{"compound": "melt-quenched amorphous Zr0.75Fe0.17Ni0.08", "method": "ML-r²SCAN", "remark": "a learned potential made the glass", "ρ [g/cc]": 6.84}
{"compound": "amorphous Zr86Ag14 oxide", "method": "ML-r2SCAN+rVV10", "remark": "a learned potential made the glass", "ρ [g/cc]": 5.79}
{"compound": "amorphous Zn87Ga13 oxide", "method": "ML-r2SCAN+rVV10", "remark": "a learned potential made the glass", "ρ [g/cc]": 5.44}
{"compound": "glassy Sb0.23Se0.65S0.12", "method": "ML-r2SCAN+rVV10", "remark": "a learned potential made the glass", "ρ [g/cc]": 4.64}
{"compound": "amorphous Zr77Si16B7", "method": "ML-r²SCAN", "remark": "a learned potential made the glass", "ρ [g/cc]": 6.10}
{"compound": "glassy SiCaZrOxNy (Si:Ca:Zr = 68:19:13, O:N = 81:19)", "method": "ML-r2SCAN+rVV10", "remark": "a learned potential made the glass", "ρ [g/cc]": 3.01}
{"compound": "glassy BiBaOxNy (Bi:Ba = 75:25, O:N = 79:21)", "method": "ML-r2SCAN+rVV10", "remark": "a learned potential made the glass", "ρ [g/cc]": 7.16}
{"compound": "glassy Al0.4Ti0.35Ca0.25O1.55", "method": "ML-r2SCAN+rVV10", "remark": "a learned potential made the glass", "ρ [g/cc]": 3.31}
{"compound": "glassy Ge0.21Si0.28Te0.13S0.38", "method": "ML-r2SCAN+rVV10", "remark": "a learned potential made the glass", "ρ [g/cc]": 3.09}
{"compound": "glassy B0.66Nb0.34O1.84", "method": "ML-r2SCAN+rVV10", "remark": "a learned potential made the glass", "ρ [g/cc]": 2.99}
{"compound": "amorphous 60Al2O3–40GeO2 (mol%)", "method": "ML-r2SCAN+rVV10", "remark": "a learned potential made the glass", "ρ [g/cc]": 3.66}
{"compound": "amorphous As22Te70S8", "method": "ML-r2SCAN+rVV10", "remark": "a learned potential made the glass", "ρ [g/cc]": 5.35}
{"compound": "glassy Al0.67Ge0.28Si0.05O1.665", "method": "ML-r2SCAN+rVV10", "remark": "a learned potential made the glass", "ρ [g/cc]": 3.62}
{"compound": "glassy HfAlSiYOxNy (Hf:Al:Si:Y = 31:27:23:19, O:N = 75:25)", "method": "ML-r2SCAN+rVV10", "remark": "a learned potential made the glass", "ρ [g/cc]": 5.74}
{"compound": "amorphous Al70Zr17Sb13 oxynitride with 6% N", "method": "ML-r2SCAN+rVV10", "remark": "a learned potential made the glass", "ρ [g/cc]": 4.19}
{"compound": "glassy In0.14Ge0.24Te0.15Se0.47", "method": "ML-r2SCAN+rVV10", "remark": "a learned potential made the glass", "ρ [g/cc]": 5.02}
{"compound": "glassy La0.62Ta0.38O1.88", "method": "ML-r2SCAN+rVV10", "remark": "a learned potential made the glass", "ρ [g/cc]": 7.06}
{"compound": "melt-quenched amorphous Mo0.54Nb0.28Ni0.15Al0.03", "method": "ML-r²SCAN", "remark": "a learned potential made the glass", "ρ [g/cc]": 9.15}
{"compound": "glassy SiMgOxNy (Si:Mg = 73:27, O:N = 91:9)", "method": "ML-r2SCAN+rVV10", "remark": "a learned potential made the glass", "ρ [g/cc]": 2.57}
{"compound": "amorphous Sb28Ge13Te37Se22", "method": "ML-r2SCAN+rVV10", "remark": "a learned potential made the glass", "ρ [g/cc]": 5.46}
{"compound": "melt-quenched amorphous Fe0.47Ni0.24Ba0.1B0.19", "method": "ML-r²SCAN", "remark": "a learned potential made the glass", "ρ [g/cc]": 6.74}
{"compound": "glassy TiNbOxNy (Ti:Nb = 58:42, O:N = 50:50)", "method": "ML-r2SCAN+rVV10", "remark": "a learned potential made the glass", "ρ [g/cc]": 4.70}
{"compound": "glassy BYLaOxNy (B:Y:La = 56:29:15, O:N = 55:45)", "method": "ML-r2SCAN+rVV10", "remark": "a learned potential made the glass", "ρ [g/cc]": 4.22}
{"compound": "glassy Al0.64Si0.2Y0.09Hf0.07O1.635", "method": "ML-r2SCAN+rVV10", "remark": "a learned potential made the glass", "ρ [g/cc]": 3.73}
{"compound": "melt-quenched amorphous Al0.43Pb0.41Zr0.16", "method": "ML-r²SCAN", "remark": "a learned potential made the glass", "ρ [g/cc]": 7.05}
{"compound": "glassy Ca0.58Sn0.31Mg0.11O1.31", "method": "ML-r2SCAN+rVV10", "remark": "a learned potential made the glass", "ρ [g/cc]": 4.24}
{"compound": "glassy Zr0.1B0.11N0.79", "method": "ML-r²SCAN", "remark": "a learned potential made the glass", "ρ [g/cc]": 3.61}
{"compound": "amorphous Te67La26Ta7 oxide", "method": "ML-r2SCAN+rVV10", "remark": "a learned potential made the glass", "ρ [g/cc]": 5.77}
{"compound": "melt-quenched amorphous Fe0.87Co0.05B0.08", "method": "ML-r²SCAN", "remark": "a learned potential made the glass", "ρ [g/cc]": 7.58}
{"compound": "amorphous Al88Er7Si5 oxide", "method": "ML-r2SCAN+rVV10", "remark": "a learned potential made the glass", "ρ [g/cc]": 3.64}
{"compound": "amorphous W70B20Si10", "method": "ML-r²SCAN", "remark": "a learned potential made the glass", "ρ [g/cc]": 16.04}
{"compound": "glassy Ta0.61Ti0.2Zn0.19O2.115", "method": "ML-r2SCAN+rVV10", "remark": "a learned potential made the glass", "ρ [g/cc]": 6.84}